Surrogate-model predictions

ferroelectric orthorhombic HfO$_{2}$, H interstitial next to a Te substitutional on O | ML-predicted HSE06 hybrid DFT (remark: shallow levels aren't counted) | transition level ε(5+/3+) measured from the VBM: 1.04 eV